Estimates for ideal, clean interfaces

With ML-r2SCAN+rVV10, we obtain for MgBe₂N₂ (0001) [P3̄m1] deposited on B (101̄1) [R3̄m] a work of separation of 2.37 J/m².

Calculations on Pm-3m HoMg(100) on Fd-3m CoCr2O4(100) with ML-r2SCAN+rVV10 (remark: this method failed a lab check: work of separation) yield a work of separation of 4.5 J/m².

Calculations on P41212 Ti5Si4(001) on P-3m1 BaMg2Bi2(10-11) with ML-r2SCAN+rVV10 (remark: this method failed a lab check: work of separation) yield a work of separation of 1.32 J/m².

Calculations on CdSe (110) [F4̄3m] deposited on SiSe₂ (010) [Ibam] with ML-r2SCAN+rVV10 yield a work of separation of 0.19 J/m².

With ML-r2SCAN+rVV10, we obtain for Fm-3m AcH2(111) on F-43m AlSb(111)A (remark: this method failed a lab check: work of separation) a work of separation of 1.5 J/m².

Calculations on InP (100) [F4̄3m] deposited on Nb₂Se₉ (010) [P1̄] with ML-r2SCAN+rVV10 yield a work of separation of 1.16 J/m².

With ML-r2SCAN+rVV10, we obtain for TiN (100) [Fm3̄m] deposited on PdSb₂ (100) [Pa3̄] a work of separation of 1.05 J/m².

With ML-r2SCAN+rVV10, we obtain for YRh₂ (110) [Fd3̄m] deposited on ZrO₂ (100) [P4₂/nmc] (remark: this method failed a lab check: work of separation) a work of separation of 1.98 J/m².

With ML-r2SCAN+rVV10, we obtain for Co₂FeSi (100) [Fm3̄m] deposited on Th₃N₄ (0001) [R3̄m] (remark: this method failed a lab check: work of separation) a work of separation of 2.58 J/m².

Calculations on MnIr (110) [P4/mmm] deposited on LiBr (110) [Fm3̄m] with ML-r2SCAN+rVV10 (remark: this method failed a lab check: work of separation) yield a work of separation of 0.79 J/m².

Calculations on HoTl (110) [Pm3̄m] deposited on YTaO₄ (001) [P2/c] with ML-r2SCAN+rVV10 (remark: this method failed a lab check: work of separation) yield a work of separation of 1.5 J/m².

Calculations on I4/mcm Ta2B(001) on Pbcn FeAl3Si2(001) with ML-r2SCAN+rVV10 yield a work of separation of 4.39 J/m².

Calculations on DyH₂ (110) [Fm3̄m] deposited on Ti₂AlC (0001) [P6₃/mmc] with ML-r2SCAN+rVV10 yield a work of separation of 2.26 J/m².

With ML-r2SCAN+rVV10, we obtain for MoTe₂ (001) [P2₁/m] deposited on Ni₃Sn₄ (001) [C2/m] a work of separation of 0.77 J/m².

With ML-r2SCAN+rVV10, we obtain for Mo₃Si (100) [Pm3̄n] deposited on ScB₂ (101̄1) [P6/mmm] a work of separation of 3.42 J/m².

With ML-r2SCAN+rVV10, we obtain for Co (0001)/LaB₆ (111) (remark: this method has passed no lab check, and failed one on pairs that react) a work of separation of 2.7 J/m².

Calculations on Li (100) [Im3̄m] deposited on Cr₃C (011) [Pnma] with ML-r2SCAN+rVV10 yield a work of separation of 2.5 J/m².

With ML-r2SCAN+rVV10, we obtain for CuPd (110)/Sb₂O₃ (100) (remark: this method failed a lab check: a work of adhesion's change between two substrates) a work of separation of 0.75 J/m².

Calculations on WSi₂ (001) [I4/mmm] deposited on NbSi₂ (101̄0) [P6₂22] with ML-r2SCAN+rVV10 yield a work of separation of 3.41 J/m².

With ML-r2SCAN+rVV10, we obtain for V₂C (010) [Pbcn] deposited on SrSiO₃ (111̄) [C2/c] (remark: this method failed a lab check: work of separation) a work of separation of 1.16 J/m².

With ML-r2SCAN+rVV10, we obtain for P-6m2 NbN(10-11) on P63mc MoN(10-11) a work of separation of 5.54 J/m².

Calculations on Cu₁₅Si₄ (100) [I4̄3d] deposited on InI (010) [Cmcm] with ML-r2SCAN+rVV10 (remark: this method failed a lab check: work of separation) yield a work of separation of 0.99 J/m².

Calculations on Pm-3m TaIr3(110) on Fm-3m Ca(100) with ML-r2SCAN+rVV10 yield a work of separation of 3.14 J/m².

With ML-r2SCAN+rVV10, we obtain for RuP₂ (101) [Pnnm] deposited on ZrOS (100) [P2₁3] a work of separation of 1.96 J/m².